Rough figures, taken from calculations and perturbed at random

* Si-I, H interstitial adjacent to a substitutional Zn dopant: approximate HSE06 binding energy (positive if they attract) (Zn_Si(-2) + H_i(+1) → Zn_Si–H_i(-1)) 2.08 eV
* cubic In₂O₃, Sn-on-In substitution adjacent to a Mg-on-In substitution: approximate HSE06 binding energy (positive if they attract) (Mg_In(0) + Sn_In(+1) → Mg_In–Sn_In(+1)) 0.13 eV